## AuPdY [Pnma], (1 0 0) slab
ML-r2SCAN meta-GGA results
half the trace of the surface stress tensor (tensile positive): 0.8 N/m

## O25PTa9 [I-4], (1 0 0) slab
ML-r2SCAN meta-GGA results
half the trace of the surface stress tensor (tensile positive): 2.3 N/m